Machine-learning estimates (not calculations)

| Compound | Functional | Remark | WF_eff [eV] |
|---|---|---|---|
| AuRe on a-SiO2 | ML-DFT-r2SCAN | a learned potential made the glass; this method failed a lab check | 4.49 |
| RuTi on a-Al2O3 | ML-DFT-r2SCAN | a learned potential made the glass; this method failed a lab check | 3.92 |
| NiV on a-HfSiO4 | ML-DFT-r2SCAN | a learned potential made the glass; this method failed a lab check | 4.33 |
| crystalline Co3Mo on a-ZrO2 | ML-DFT-r2SCAN | a learned potential made the glass; this method failed a lab check | 4.25 |
| largely disordered HfSr on a-HfSiO4, with 7 interfacial O atoms per nm² | ML-DFT-r2SCAN | a learned potential made the glass; this method failed a lab check | 3.55 |
| TlY on amorphous Al2O3 | ML-DFT-r2SCAN | a learned potential made the glass; this method failed a lab check | 3.43 |
| largely disordered PtTi on a-Al2O3, with 2 interfacial O atoms per nm² | ML-DFT-r2SCAN | a learned potential made the glass; this method failed a lab check | 4.13 |
| crystalline NbTiC2 on a-HfO2 | ML-DFT-r2SCAN | a learned potential made the glass; this method failed a lab check | 4.17 |